According to ML-r2SCAN, AcHf3Ti3Ag3Hg2 (P4/nmm) has a ρ × λ (best axis) of 17 ×10⁻¹⁶ Ω m².

At the ML-r2SCAN level, CaZrFe8B2 (#191) shows a Fermi-level spin polarization of -26 %.

At the ML-rev-vdW-DF2 level, PdAs2S2 (#156) shows a magnetic moment of 0.00 Bohr magnetons per atom.

According to ML-r²SCAN+U, Ca14NiFeO16 (Imm2) has a characteristic Debye temperature Θ of 645 K.

At the ML-r²SCAN shifted to the HSE06 gap level, MgBe2P2 (#121) shows a long-wavelength limit of the optical refractive index n_∞ of 2.8.

According to ML-r2SCAN, Pd7GeSb2 (I4/mmm) has a DOS at the Fermi level of 0.28 per eV per atom.

According to ML-r²SCAN+rVV10, BaW2O7 (#147) (at 300 K) has a median τ_ph (heat carriers) of 5 ps.

According to ML-r²SCAN+rVV10, Im-3m Li(110) on Pm-3m TiTc(110) has a work function of Li minus that of TiTc of -1.4 eV.

At the ML-r²SCAN+rVV10 level, BaTeO3 (#62) shows a specific isochoric heat capacity c_v at T = 298 K of 0.33 J g⁻¹ K⁻¹.

According to ML-r2SCAN, HfBiSc14 (Amm2) has an unscreened Drude plasma energy of 1.5 eV.

According to ML-r²SCAN + SOC, SnH3 (#43) has a valence-band spin-splitting energy of 0.1 meV.

At the ML-r²SCAN+rVV10 level, RbSmSe2 (#166) (at 300 K) shows a percentage contribution of four-phonon processes to the scattering of heat-carrying phonons of 12.

According to ML-r2SCAN, Nb5O6 (#193) has a maximum phonon frequency of 666 1/cm.

At the ML-r²SCAN+rVV10 level, GePdTe4 (#10) shows an elastic stiffness constant C13 of 37 GPa.

At the ML-r²SCAN+rVV10 level, Tl2Cu2CoTe4 (C2/m) shows a ρ × λ (best axis) of 23 ×10⁻¹⁶ Ω m².

According to ML-r2SCAN, Pd5Cu2Sb (#139) has an Im ε_inter at ħω = 5 eV of 5.9.

According to ML-r2SCAN, La3Ir2Zn2P4 (#7) has a real dielectric function ε_1(633 nm) of 8.

According to ML-r2SCAN, Ni4Zn (#65) has a ⟨ε_2^inter⟩ (800–2500 nm) of 46.

According to ML-r2SCAN, Tb2Ho2Mg14Ni (#148) has an elastic stiffness constant C44 of 30 GPa.

According to ML-r2SCAN, AcGdCu2O2S2 (#99) has a density of states effective mass of holes of 3.0 m_e.

At the ML-HSE06 level, the (11-20) surface plane of BaPtTeO6 (#149) (from the bulk band edges) shows an electron affinity χ of 3.5 eV.

According to ML-r2SCAN, Lu2SnO5 (#15) has an electron Fröhlich coupling constant of 1.8.

According to ML-r2SCAN, Mn4ZnGaN2 (#187) has a S-wave velocity V_S of 3.6 km s⁻¹.

At the ML-r2SCAN level, Na2Mn3S4 (#70) (at 300 K) shows a phononic part of the thermal conductivity of 1.3 W/m-K.

At the ML-r2SCAN level, Na6CoSe4 (P63mc) (at 300 K) shows a phononic part of the thermal conductivity of 1.1 W/m-K.

According to ML-r2SCAN, Co6Ge2P (#189) has a Poisson's ratio σ of 0.32.

According to ML-r2SCAN, Sr2Pt2Sn (#71) has a S-wave velocity V_S of 1.9 km s⁻¹.

At the ML-r²SCAN + SOC level, RhTeBr (#12) shows a conduction band spin splitting parameter α_c of 0.000 eV Å.

According to ML-r2SCAN, Ti3PdSe (Pm-3m) has a reflectance (λ = 450 nm) of 49 %.

At the ML-r²SCAN with HSE06 band edges level, a substitutional Zn impurity at the Al site (Zn_Al) in SrAl4O7 (#15) (in the growth that favours it most) (remark: further charges may be stable) shows a defect formation energy ΔH_D,q (q = +1, E_F = E_V) of 2.1 eV.

According to ML-r2SCAN, NbPO5 (#9) has a S-wave velocity V_S of 3.6 km s⁻¹.

According to ML-r²SCAN shifted to the HSE06 gap, Ca3PbF2 (#63) has a n(589 nm) of 4.0.